# ML estimates for known or invented materials

* BiTaCl8 [Pnma], (210) surface: ML-r²SCAN+rVV10 ionization energy 8.0 eV
* monoclinic La<sub>2</sub>B<sub>5</sub>H<sub>9</sub>C<sub>4</sub>S<sub>5</sub>O<sub>10</sub> [Cc, #9]: ML-r²SCAN+rVV10 mean electron effective mass 11 m_e
* rhombohedral KNa<sub>7</sub>CaMn<sub>7</sub>F<sub>24</sub> [R-3, #148]: ML-r²SCAN+U and HSE06 electronic permittivity 2.1
* AlP<sub>1−x</sub>Sb<sub>x</sub> (x = 0.0625)–GaP heterointerface on a (001) GaAs substrate: ML-HSE06 with spin–orbit coupling (remark: this method failed a lab check) electron barrier from the first layer into the second 0.3 eV
* Cs2HgGeTe4 [I-42m], (110) surface: an ML model of the study of adsorption in HSE06+D4 (starting from r²SCAN+rVV10's structures) adsorption energy of S by HSE06+D4 0.2 eV
* Cu(001) on KBr(110): ML-r²SCAN+rVV10 with HSE06 band edges electron barrier 2.1 eV
* Ba2Lu(BO3)2Cl [P21/m]: ML-r2SCAN (remark: without LO-TO splitting) highest zone-center phonon frequency 1364 cm-1
* orthorhombic TiVHf [Cmmm, #65]: ML-r2SCAN shear modulus 46 GPa
* TiZn [Pm-3m], (110) surface: ML-r2SCAN surface energy 2.0 J/m2
* tetragonal IrAlPt [P4/nmm, #129], single Al ↔ Pt site swap, charge: 0: ML-r2SCAN energy to exchange two nearby atoms 1.6 eV
* trigonal Mg<sub>6</sub>N<sub>3</sub>I<sub>2</sub>Br [P-3m1, #164]: ML-r2SCAN electronic permittivity by r2SCAN 5.3
* triclinic BaFe<sub>2</sub>Ta<sub>4</sub>O<sub>14</sub> [P-1, #2]: ML-HSE06 predicted band gap 4.0 eV